Predictions of a model fitted to DFT for real and hypothetical materials:

ML-r2SCAN run on rhombohedral Mg₂W₅ [R3̄m] finished: G = 76 GPa
ML-r2SCAN run on (101̄4)-oriented rhombohedral HfTa₂Nb₂ surface [R3̄m] finished: surface energy σ = 2.27 J m-2
ML-HSE06 run on monoclinic Fe₂CrO₅ [C2/c] finished: optical permittivity ε_opt = 6.70
ML-r2SCAN run on monoclinic InSNbO₇ [Cc] finished: r2SCAN high-frequency relative permittivity = 3.71
ML-r2SCAN+rVV10 run on monoclinic Bi₂S₂O [C2] finished: average lattice thermal conductivity κL at 300 K without isotope scattering (Boltzmann transport equation, r2SCAN) = 1.44 W m-1 K-1
an ML model of a dielectric-dependent hybrid + spin-orbit coupling run on KTa0.5Nb0.5O3/Sr0.5Ca0.5Sn0.25Ti0.75O3 on Y0.5Bi0.5Ga0.75Lu0.25O3(001) (remark: this method failed a lab check) finished: CBO (Sr₀.₅Ca₀.₅Sn₀.₂₅Ti₀.₇₅O₃ relative to KTa₀.₅Nb₀.₅O₃) = 0.61 eV
ML-r2SCAN run on trigonal Y₂In₃Ga₂ [P3] (remark: without LO-TO splitting) finished: ω_max(Γ) = 204 cm^-1
ML-HSE06 run on trigonal CaZn₇O₈ [P3m1], native Ca interstitial (Caᵢ) (remark: further charges may be stable) finished: transition level ε(+1/0) measured from the VBM = 2.75 eV
ML-r2SCAN+rVV10 run on Tl2GeS3 [Cmc21] finished: average lattice thermal conductivity κL at 300 K without isotope scattering (Boltzmann transport equation, r2SCAN) = 0.48 W m-1 K-1
ML-r2SCAN+rVV10 run on C10H4Br4N2 [Cc], (101) surface finished: valence band maximum below the vacuum level = 6.07 eV
ML-r2SCAN+U run on orthorhombic TiGeO₂ [Cmmm] finished: estimated band gap = 0.00 eV
ML-r2SCAN run on monoclinic Te₂Ga₂S₃ [C2/m] finished: estimated band gap = 1.01 eV
ML-DD-RSH-CAM run on Rb2CdCl4 [I4/mmm], Sb on Cd's site (remark: further charges may be stable) finished: transition level ε(0/-1) measured from the VBM = 5.26 eV
ML-HSE06 with spin-orbit coupling where it matters, over all directions run on rhombohedral BiMgNiInO₆ [R3], carriers: electrons finished: CBM effective mass = 0.33 m_e
ML-r2SCAN+rVV10 with HSE06 band edges run on SnO₂ (101)/Ba₂ZrO₄ (001) heterojunction finished: VBO (SnO₂ relative to Ba₂ZrO₄) = -0.77 eV
ML-HSE06 + spin-orbit coupling run on interface of In₀.₃₇₅Ga₀.₆₂₅As₀.₇₅P₀.₂₅ with In₀.₁₂₅Ga₀.₈₇₅As₀.₃₁₂₅P₀.₆₈₇₅ (substrate: GaAs₀.₈₁₂₅P₀.₁₈₇₅(001)) (remark: this method failed a lab check) finished: VBO (In₀.₃₇₅Ga₀.₆₂₅As₀.₇₅P₀.₂₅ relative to In₀.₁₂₅Ga₀.₈₇₅As₀.₃₁₂₅P₀.₆₈₇₅) = 0.32 eV